Estimated by a model fitted to DFT

estimated r²SCAN+rVV10 predicts that a monoclinic strontium germanate (111̄)/cubic lithium chloride (100) stack has a work of separation (WoS) of 0.49 J/m2. estimated r²SCAN+rVV10 predicts that an orthorhombic diniobium carbide (201)/cubic sodium bromide (100) stack (remark: this method failed a lab check: work of separation) has a work of separation (WoS) of 0.52 J/m2. estimated r²SCAN+rVV10 gives a PuBr3-type dysprosium chloride (001)/tetragonal barium trisulfide (100) stack a work of separation (WoS) of 0.3 J/m2. estimated r²SCAN+rVV10 gives the BaO-terminated barium titanate (001)–rhodium(001) interface (remark: this method failed a lab check: a work of adhesion's change between two substrates) an interfacial cleavage energy of 0.89 J/m2. estimated r²SCAN+rVV10 gives a cubic LuRh₂(100)/cubic Cu₃Au(110) stack a work of separation (WoS) of 3.71 J/m2. estimated r²SCAN+rVV10 gives Pt3Sn(111) on Si-ended Ti3SiC2(0001) (312 MAX structure) (remark: this method has passed no lab check, and failed one on pairs that react) an interfacial cleavage energy of 3.66 J/m2. estimated r²SCAN+rVV10 gives a NaCl-type indium monotelluride (111)/cubic aluminum phosphide (110) stack (remark: this method failed a lab check: work of separation) a work of separation (WoS) of 0.73 J/m2. estimated r²SCAN+rVV10 gives a hexagonal close-packed osmium(101̄1)/β-Mn-type Mo₃Al₂C(100) stack a work of separation (WoS) of 5.35 J/m2.